Machine-learning estimates, not calculations

CoAl(110) in contact with monazite-type LaPO₄(001) was studied in ML-r2SCAN+rVV10 (remark: this method failed a lab check: a work of adhesion's change between two substrates), where its interfacial work of separation equals 0.94 J/m2.
Within ML-r2SCAN+rVV10, rhombohedral RbNdS₂(101̄4)/rhombohedral RbNdSe₂(101̄4) is found to have an interfacial work of separation of 0.95 J/m2.
cubic Nb₃Te(100)/orthorhombic ZrSi(010) was studied in ML-r2SCAN+rVV10, where its interfacial work of separation equals 3.13 J/m2.
C2/c Ba2ZnO3(001) on P4/nmm LaOBr(001) was studied in ML-r2SCAN+rVV10, where its interfacial work of separation equals 0.36 J/m2.
Mo(110) in contact with rock salt-type BaO(001) was studied in ML-r2SCAN+rVV10 (remark: this method failed a lab check: a work of adhesion's change between two substrates), where its interfacial work of separation equals 1.36 J/m2.
P6/mmm FeSn(0001) on R-3c AlF3(0001) was studied in ML-r2SCAN+rVV10 (remark: this method failed a lab check: work of separation), where its interfacial work of separation equals 0.6 J/m2.
Within ML-r2SCAN+rVV10, P63/mmc Ti2AlC(0001) on P63/mmc CrSb(0001) is found to have an interfacial work of separation of 3.07 J/m2.
hexagonal Ru(101̄1)/rhombohedral Y₂C(0001) was studied in ML-r2SCAN+rVV10, where its interfacial work of separation equals 3.71 J/m2.
tetragonal CoPt(101)/hexagonal Hf₅Si₃(0001) was studied in ML-r2SCAN+rVV10, where its interfacial work of separation equals 3.94 J/m2.
Within ML-r2SCAN+rVV10, cubic SrTl(111)/trigonal CuScS₂(112̄0) (remark: this method failed a lab check: work of separation) is found to have an interfacial work of separation of 1.12 J/m2.
hexagonal WC(101̄0)/rhombohedral Ca₂AsI(0001) was studied in ML-r2SCAN+rVV10 (remark: this method failed a lab check: work of separation), where its interfacial work of separation equals 0.37 J/m2.
Within ML-r2SCAN+rVV10, Cmc21 Rb2S3(110) on P-3m1 ZrSe2(0001) is found to have an interfacial work of separation of 0.3 J/m2.
cubic PaIr₃(110)/orthorhombic Bi₂Al₄O₉(010) was studied in ML-r2SCAN+rVV10 (remark: this method failed a lab check: work of separation), where its interfacial work of separation equals 2.07 J/m2.
Pbam Y4C5(010) on P63/mmc Li3P(10-10) was studied in ML-r2SCAN+rVV10 (remark: this method failed a lab check: work of separation), where its interfacial work of separation equals 1.29 J/m2.
Within ML-r2SCAN+rVV10, cubic ThN(100)/rhombohedral BaGeF₆(101̄0) (remark: this method failed a lab check: work of separation) is found to have an interfacial work of separation of 1.3 J/m2.
P63/mmc Ho(10-11) on R-3m RbLaS2(0001) was studied in ML-r2SCAN+rVV10 (remark: this method failed a lab check: work of separation), where its interfacial work of separation equals 0.46 J/m2.
Within ML-r2SCAN+rVV10, tetragonal WSi₂(001)/cubic BP(110) (remark: this method failed a lab check: work of separation) is found to have an interfacial work of separation of 2.4 J/m2.
cubic Mo₃Si(111)/tetragonal NbP(101) was studied in ML-r2SCAN+rVV10, where its interfacial work of separation equals 3.99 J/m2.
Within ML-r2SCAN+rVV10, orthorhombic Ni₂Si(001)/tetragonal In(101) is found to have an interfacial work of separation of 2.44 J/m2.
Within ML-r2SCAN+rVV10, Cu(111) on Na2O(111) (antifluorite structure) (remark: this method failed a lab check: a work of adhesion's change between two substrates) is found to have an interfacial work of separation of 0.6 J/m2.
Within ML-r2SCAN+rVV10, hexagonal Ti(0001)/tetragonal SnO₂(100) (remark: this method failed a lab check: work of separation) is found to have an interfacial work of separation of 5.81 J/m2.
cubic Au(110)/monoclinic ZrTe₃(001) was studied in ML-r2SCAN+rVV10, where its interfacial work of separation equals 1.28 J/m2.
Al(001) in contact with ilmenite-type MgTiO₃(101̄4) was studied in ML-r2SCAN+rVV10 (remark: this method failed a lab check: a work of adhesion's change between two substrates), where its interfacial work of separation equals 1 J/m2.
Within ML-r2SCAN+rVV10, I4/mcm Cr5B3(101) on Pm-3m ScAl3(110) is found to have an interfacial work of separation of 3.88 J/m2.